These calculated values have been blurred a little, so none is exact.

For the Si$_{0.75}$Ge$_{0.25}$/Si(110) heterojunction with B on an interfacial Ge or Si site (1.19×10¹⁴ cm⁻²) (remark: the alloy is an ordered stand-in), the approximate r2SCAN substitutional impurity energy in the third atomic plane of silicon, referenced to the principal interface site is about 0.08 eV.
For N_As at the In$_{0.25}$Ga$_{0.75}$As/GaAs(001) interface (1.56×10¹⁴ cm⁻²), the energy at the As site in bulk In$_{0.25}$Ga$_{0.75}$As relative to the main interface site at the approximate HSE06 level of theory is about -0.02 eV.
Checked the approximate r2SCAN energy difference, bulk interstitial in GaAs minus principal interface site for interstitial Li at the GaAs/Ge(001) interface (1.55×10¹⁴ cm⁻²) and got 0.2 eV.
Approximate HSE06 predicts the energy at the Si site in bulk Si$_{0.5}$Ge$_{0.5}$ relative to the main interface site for Si$_{0.5}$Ge$_{0.5}$ on Ge(001) with a substitutional Mg impurity (Ge or Si site) at the interface (1.55×10¹⁴ cm⁻²) (remark: the alloy is an ordered stand-in) to be about 0.38 eV.
With approximate HSE06, the relative energy E$_{rel}$ on an interior Si lattice site (main interface site taken as zero) for the Si$_{0.75}$Ge$_{0.25}$/Si(001) heterojunction with C on an interfacial Ge or Si site (1.69×10¹⁴ cm⁻²) (remark: the alloy is an ordered stand-in) is about 0.0 eV.
Density functional theory with approximate r2SCAN puts the energy at the P site in bulk InP relative to the main interface site for substitutional Bi on the As or P site at the In$_{0.5}$Al$_{0.5}$As/InP(001) heterointerface (1.43×10¹⁴ cm⁻²) at 0.07 eV.
According to approximate HSE06, the energy for Ge-site substitution in the second Si$_{0.5}$Ge$_{0.5}$ atomic layer with respect to the main interfacial site for Sb in place of Ge or Si at the interface of Si0.5Ge0.5 on Ge(001) (1.55×10¹⁴ per cm²) (remark: the alloy is an ordered stand-in) equals 0.00 eV.
The entry for substitutional S on the As or P site at the In$_{0.5}$Al$_{0.5}$As/InP(001) heterointerface (1.43×10¹⁴ cm⁻²) records the approximate r2SCAN energy at the As site in bulk In$_{0.5}$Al$_{0.5}$As relative to the main interface site as about 0.05 eV.
Within the approximate r2SCAN approximation, the relative energy E$_{rel}$ on an interior Si lattice site (main interface site taken as zero) for the Si-on-Si$_{0.75}$Ge$_{0.25}$(001) heterojunction with Mg incorporated on an interfacial Ge or Si lattice site (1.66×10¹⁴ cm⁻²) (remark: the alloy is an ordered stand-in) takes the value 0.23 eV.
The short answer is that the approximate r2SCAN relative energy of the interface interstitial (main interface site as zero) for O as an interstitial at the interface of Ge on Si(111) (1.95×10¹⁴ per cm²) is about -0.01 eV.
Approximate HSE06 | substitutional Sn on the Al or Ga site at the Al$_{0.25}$Ga$_{0.75}$N/GaN(0001) heterointerface (2.85×10¹⁴ cm⁻²) | relative energy ΔE at the substitutional Ga site in the third atomic layer of GaN (main interface site taken as zero) | about -0.07 eV
We consider interstitial Na at the Ge/Si$_{0.25}$Ge$_{0.75}$(001) interface (1.59×10¹⁴ cm⁻²) (remark: the alloy is an ordered stand-in), for which the approximate HSE06 energy difference, bulk interstitial in Si$_{0.25}$Ge$_{0.75}$ minus principal interface site is -0.02 eV.
For the energy change on moving the impurity from the main interface site to the gallium site in the eighth atomic layer of GaAs for Sc in place of Al or Ga at the interface of Al0.5Ga0.5As on GaAs(001) (1.56×10¹⁴ per cm²), the approximate r2SCAN value is about 0.11 eV.
For the energy at the Ga site in bulk GaN relative to the main interface site for substitutional Cd on the Ga or In site at the In$_{0.25}$Ga$_{0.75}$N/GaN(0001) heterointerface (2.85×10¹⁴ cm⁻²) (remark: a nearly equal site gives another shift), the approximate r2SCAN value is 0.3 eV.
Turning to substitutional Si on the Ga or In site at the In$_{0.25}$Ga$_{0.75}$As/GaAs(001) heterointerface (1.56×10¹⁴ cm⁻²), the approximate r2SCAN energy for Ga-site substitution in the seventh GaAs atomic plane with respect to the main interfacial site amounts to about 0.03 eV.
We consider interstitial Cu at the GaAs/Ge(110) interface (1.46×10¹⁴ cm⁻²) (remark: another sort of site lies lower), for which the approximate HSE06 relative energy when substituting for Ge in the first Ge atomic layer (main interface site = 0) is -0.23 eV.
